Surrogate-model predictions (not calculations).

Q: What does ML-DFT-r2SCAN give for AlIn₂Ag₄Ge [R3m]?
A: The intensity reflection coefficient at 450 nm is 73 %.

Q: What does ML-DFT-r2SCAN give for Pd₆GeSb [P4/mmm]?
A: The intensity reflection coefficient at 450 nm is 64 %.

Task: estimate the ML-r²SCAN+rVV10 result for GeTaS₃ [Pnma].
Answer: intensity reflection coefficient at 450 nm 26 %

Q: What does ML-DFT-r2SCAN give for Ca₂ZnIn₃AgPt₃ [P4̄m2]?
A: The intensity reflection coefficient at 450 nm is 52 %.

Q: What does ML-DFT-r2SCAN give for BaPd2Al3 [C2/m]?
A: The intensity reflection coefficient at 450 nm is 46 %.

Task: estimate the ML-DFT-r2SCAN result for Tb₂FeGa₆ [Fm3̄m].
Answer: intensity reflection coefficient at 450 nm 55 %

Task: estimate the ML-r²SCAN+rVV10 result for Eu₂Te₃ [Fddd].
Answer: intensity reflection coefficient at 450 nm 24 %

Q: What does ML-DFT-r2SCAN give for Pd9In2Ga [P4/mmm]?
A: The intensity reflection coefficient at 450 nm is 62 %.

Task: estimate the ML-DFT-r2SCAN result for RhGeTe [Pca2₁].
Answer: intensity reflection coefficient at 450 nm 51 %

Task: estimate the ML-DFT-r2SCAN result for La3B4Sn4 [Immm].
Answer: intensity reflection coefficient at 450 nm 48 %

Task: estimate the ML-DFT-r2SCAN result for NiAs-type TiS.
Answer: intensity reflection coefficient at 450 nm 48 %

Q: What does ML-DFT-r2SCAN give for MgZn3Pt [P21/m]?
A: The intensity reflection coefficient at 450 nm is 63 %.